Predictions of a model fitted to DFT for real and hypothetical materials.

Q: What does ML-HSE06 with spin–orbit coupling give for the InGaAs (50% In)–In0.1875Al0.125Ga0.6875As0.0625P0.9375 heterointerface on InP(001) (remark: this method failed a lab check)?
A: The valence band offset of In0.5Ga0.5As with respect to In0.1875Al0.125Ga0.6875As0.0625P0.9375 is 0.16 eV.

Task: estimate the ML-DFT-r2SCAN result for IrSb (111) in Pnma.
Answer: γ_surf 0.98 J/m²